Machine-learning estimates, not calculations

Formula  Space group  System  Theory  Remark  Result
zinc-blende indium phosphide  -  C replacing In neighboring an In vacancy  estimated HSE06  shallow levels aren't counted  donor ionization energy (1+/0) 1.12 eV
monoclinic hafnia  P2$_{1}$/c  P replacing Hf neighboring Sn replacing Hf  ML-estimated HSE06  -  binding energy (neutral pair from neutral constituents, energy cost of separating the pair) 0.21 eV
diamond cubic silicon  -  substitutional Ag dopant neighboring a substitutional Bi dopant  ML-HSE06  shallow levels aren't counted  transition level ε(1+/0) measured from the VBM 0.33 eV
wurtzite gallium nitride  P6$_{3}$mc  C replacing Ga neighboring Ca replacing Ga  estimated HSE06  -  binding energy (neutral pair from neutral constituents, energy cost of separating the pair) 3.88 eV
monoclinic zirconium dioxide  -  Fe diffusing interstitially, q=+2  ML-predicted r2SCAN  -  migration barrier 3.22 eV
w-aluminum nitride  -  Sn replacing Al neighboring Sr replacing Al  ML-HSE06  -  binding energy (Sn$_{\mathrm{Al}}^{1+}$ + Sr$_{\mathrm{Al}}^{1+}$ → (Sn$_{\mathrm{Al}}$-Sr$_{\mathrm{Al}}$)$^{2+}$, energy cost of separating the pair) -0.2 eV
rutile tin dioxide  -  Cu diffusing interstitially, q=+3  surrogate HSE06  -  migration barrier 0.49 eV
zinc-blende silicon carbide  -  Cl replacing C neighboring a Si vacancy  ML-predicted HSE06  shallow levels aren't counted  acceptor ionization energy (0/1−) 2.23 eV
theta-Al2O3  C2/m  Mg on Al's site next to interstitial Na  ML-estimated HSE06  -  binding energy (Mg$_{\mathrm{Al}}^{0}$ + Na$_{\mathrm{i}}^{1+}$ → (Mg$_{\mathrm{Al}}$-Na$_{\mathrm{i}}$)$^{1+}$, energy cost of separating the pair) 0.33 eV
bixbyite indium(III) oxide  -  Te replacing O neighboring interstitial C  ML-HSE06  -  binding energy (E$_{F}$ at the CBM, energy cost of separating the pair) 0.44 eV
alpha-quartz SiO2  P3221  Li on Si's site next to Y on Si's site  estimated HSE06  shallow levels aren't counted  transition level ε(1−/2−) measured from the VBM 3.52 eV